* Ir2S3 [Pbcn], interstitial H: ML-r2SCAN with HSE06 band edges (remark: further charges may be stable) (+/0) level relative to the valence band maximum 1.4 eV
* Na₄Pd₃In₄ [Pmma, #51]: ML-r2SCAN+rVV10 shear modulus 18 GPa
* BaSr₂AlO₄F [I4/mcm, #140], K on the Ba site (K_Ba), at the allowed chemical potentials that minimize its formation energy: ML-r2SCAN with HSE06 band edges (remark: further charges may be stable) formation energy with the Fermi level at midgap -1.2 eV
* Li₆V₁₄Ag₃Sb₃S₁₄ [Pmn2₁, #31]: ML-r2SCAN meta-GGA estimated electronic band gap 0.1 eV
* Lu4Pu4Hf12Al3RhC8 [Fm-3m]: ML-r2SCAN meta-GGA shear modulus 88 GPa
* amorphous W36Ta33Al18Lu13 oxide: ML-r2SCAN+rVV10 (remark: a learned potential made the glass) formation energy -2.8 eV/atom
* melt-quenched amorphous Al–Si–O–N (20.2 at.% Al, 18.6 at.% Si, 48.3 at.% O and 12.8 at.% N): ML-r2SCAN meta-GGA (remark: a learned potential made the glass) ε_s 7.1
* Ag₂Bi₂Ga₂S₃Cl₈ [P-62c, #190], (0001) face: ML-r2SCAN+rVV10 specific surface energy 0.2 J m-2
* Zn₂AlAsS₂ [P3m1, #156], Al self-interstitial (Alᵢ): ML-r2SCAN+rVV10 with HSE06 band edges (remark: further charges may be stable) (+/0) level relative to the valence band maximum 2.1 eV
* ordered BaSrSi₁.₅Sn₁.₅S₈ [C2/m, #12], (100) face: ML-r2SCAN+U valence band maximum below the vacuum level 5.9 eV
* NiAgHF3 [C2/m]: ML-r2SCAN meta-GGA effective hole mass 5 mₑ
* La(111) on LaScO3(100) (orthorhombic perovskite structure): ML-r2SCAN+rVV10 with HSE06 band edges Schottky barrier Φ_n 1.3 eV
* Tl₄Ce₃NdS₈ [R-3m, #166]: ML-HSE06 hybrid DFT (remark: 4f levels left out) estimated electronic band gap 2.7 eV
* film of Sn(100) on BeAl₂O₄(100) (olivine structure): ML-r2SCAN+rVV10 (remark: this method failed a lab check) W_sep 0.9 J m-2
* Li₃PdCu₂ [P4bm, #100]: ML-r2SCAN meta-GGA shear modulus 28 GPa
* Mn₂OCl₂ [Fddd, #70], neutral Mn monovacancy (V_Mn), Mn-rich chemical potentials: ML-r2SCAN meta-GGA formation enthalpy 3.5 eV
* ordered K₁.₅Na₀.₅RuO₄ [C2/c, #15]: ML-r2SCAN meta-GGA estimated electronic band gap 1.3 eV
* SrMg₂IrO₈ [Cmmm, #65], at T = 300 K: ML-r2SCAN meta-GGA κ_lat without phonon-isotope scattering 6 W/m·K
* Al₂C [P6₃/mmc, #194]: ML-r2SCAN meta-GGA formation energy 0.0 eV/atom
* Ga₅₇As₄₃ glass: ML-r2SCAN+D3 (remark: a learned potential made the glass) formation energy -0.4 eV/atom
* Ga₂O₃-TiO₂ glass (molar ratio 42.9:57.1): ML-HSE06 hybrid DFT (remark: a learned potential made the glass) estimated electronic gap counting tail states 4.2 eV
* OsCuAl [R-3c], (10-11) surface: ML-r2SCAN meta-GGA specific surface energy 2.1 J m-2
* TaZn₂Ga [P4/mmm, #123]: ML-r2SCAN meta-GGA plasma energy 5.4 eV
* MgNiIn [F-43m, #216]: ML-r2SCAN meta-GGA shear modulus 33 GPa